Properties predicted by machine learning for real and hypothetical materials (not first-principles results):

We ran ML-r2SCAN+U+rVV10 on HgRh2F12 (space group P-1) (at 300 K) and found that its lattice thermal conductivity κ<sub>pure</sub> of isotopically pure material is 0.89 W m-1 K-1.

We ran ML-r²SCAN on NiZr<sub>4</sub>O<sub>9</sub> (space group C2/m, #12) and found that its direction-averaged phonon thermal conductivity of the isotopically pure crystal at room temperature from the Boltzmann transport equation with r2SCAN is 5.4 W m-1 K-1.

When Ba<sub>4</sub>CoNbO<sub>8</sub> (space group Cmmm, #65) (300 K) is calculated with ML-r2SCAN+U, the lattice thermal conductivity κ<sub>pure</sub> of isotopically pure material is 5.0 W m-1 K-1.

We ran ML-r2SCAN+rVV10 on Cd<sub>2</sub>ZnS<sub>3</sub> (space group Cc, #9) (300 K) and found that its lattice thermal conductivity κ<sub>pure</sub> of isotopically pure material is 7.4 W m-1 K-1.

When Mn4Si7 (space group P-4c2) (temperature: 300) is calculated with ML-r²SCAN, the direction-averaged phonon thermal conductivity of the isotopically pure crystal at room temperature from the Boltzmann transport equation with r2SCAN is 10.3 W m-1 K-1.

We ran ML-r2SCAN+rVV10 on BeSnAs<sub>2</sub> (space group I-42d, #122) (temperature: 300) and found that its direction-averaged phonon thermal conductivity of the isotopically pure crystal at room temperature from the Boltzmann transport equation with r2SCAN is 28.4 W m-1 K-1.

We ran ML-r²SCAN on Ba<sub>2</sub>Ca<sub>2</sub>Cu<sub>3</sub>HgO<sub>8</sub> (Hg-1223) (space group P4/mmm, #123) (300 K) and found that its lattice thermal conductivity κ<sub>pure</sub> of isotopically pure material is 3.5 W m-1 K-1.

When InGa<sub>2</sub>P<sub>3</sub> (space group Cc, #9) is calculated with ML-r²SCAN, the direction-averaged phonon thermal conductivity of the isotopically pure crystal at room temperature from the Boltzmann transport equation with r2SCAN is 41 W m-1 K-1.

We ran ML-r²SCAN on La7BiS4O8 (space group Pnnm) (at 300 K) and found that its lattice thermal conductivity κ<sub>pure</sub> of isotopically pure material is 2.36 W m-1 K-1.

We ran ML-r²SCAN on NaReO<sub>4</sub> (sodium perrhenate) (space group I4<sub>1</sub>/a, #88) (300 K) and found that its lattice thermal conductivity κ<sub>pure</sub> of isotopically pure material is 0.99 W m-1 K-1.

We ran ML-r²SCAN on ScSb3O9 (space group P21/m) (temperature: 300) and found that its direction-averaged phonon thermal conductivity of the isotopically pure crystal at room temperature from the Boltzmann transport equation with r2SCAN is 18.0 W m-1 K-1.

We ran ML-r²SCAN on Ca<sub>3</sub>CdSe<sub>4</sub> (space group I4/mmm, #139) (300 K) and found that its lattice thermal conductivity κ<sub>pure</sub> of isotopically pure material is 5.2 W m-1 K-1.

When Th<sub>4</sub>Mg<sub>3</sub>CdW<sub>12</sub>O<sub>48</sub> (space group Cmc2<sub>1</sub>, #36) (300 K) is calculated with ML-r²SCAN, the lattice thermal conductivity κ<sub>pure</sub> of isotopically pure material is 1.35 W m-1 K-1.

When KGdPo<sub>2</sub> (space group R-3m, #166) (temperature: 300) is calculated with ML-r2SCAN+rVV10, the direction-averaged phonon thermal conductivity of the isotopically pure crystal at room temperature from the Boltzmann transport equation with r2SCAN is 2.50 W m-1 K-1.

We ran ML-r2SCAN+rVV10 on Al<sub>25</sub>Ag<sub>5</sub>Se<sub>24</sub>S<sub>16</sub> (space group P2<sub>1</sub>/c, #14) (300 K) and found that its lattice thermal conductivity κ<sub>pure</sub> of isotopically pure material is 1.04 W m-1 K-1.

We ran ML-r²SCAN on Li<sub>2</sub>MgSbS<sub>4</sub> (space group Pmn2<sub>1</sub>, #31) (300 K) and found that its lattice thermal conductivity κ<sub>pure</sub> of isotopically pure material is 3.3 W m-1 K-1.

We ran ML-r²SCAN on K<sub>2</sub>TeO<sub>4</sub> (potassium tellurate) (space group Fddd, #70) (300 K) and found that its lattice thermal conductivity κ<sub>pure</sub> of isotopically pure material is 1.02 W m-1 K-1.

When ZrTi<sub>2</sub>O<sub>6</sub> (space group C2/c, #15) is calculated with ML-r²SCAN, the direction-averaged phonon thermal conductivity of the isotopically pure crystal at room temperature from the Boltzmann transport equation with r2SCAN is 4.4 W m-1 K-1.

We ran ML-r²SCAN on Zr2Sc4Ni3O13 (space group P212121) (at 300 K) and found that its lattice thermal conductivity κ<sub>pure</sub> of isotopically pure material is 4.2 W m-1 K-1.

When Bi<sub>2</sub>Mn<sub>3</sub>O<sub>9</sub> (space group I23, #197) (300 K) is calculated with ML-r2SCAN+U, the lattice thermal conductivity κ<sub>pure</sub> of isotopically pure material is 4.3 W m-1 K-1.

We ran ML-r2SCAN+U on BeNi<sub>4</sub>Ag<sub>4</sub>F<sub>22</sub> (space group Pmn2<sub>1</sub>, #31) (300 K) and found that its lattice thermal conductivity κ<sub>pure</sub> of isotopically pure material is 2.03 W m-1 K-1.

We ran ML-r2SCAN+rVV10 on Sc<sub>3</sub>BiSe<sub>6</sub> (space group P-1, #2) and found that its direction-averaged phonon thermal conductivity of the isotopically pure crystal at room temperature from the Boltzmann transport equation with r2SCAN is 1.64 W m-1 K-1.

When YSbO<sub>4</sub> (space group P2/c, #13) (300 K) is calculated with ML-r²SCAN, the lattice thermal conductivity κ<sub>pure</sub> of isotopically pure material is 6.5 W m-1 K-1.

We ran ML-r²SCAN on La2OTe2 (space group Pnnm) (at 300 K) and found that its lattice thermal conductivity κ<sub>pure</sub> of isotopically pure material is 2.12 W m-1 K-1.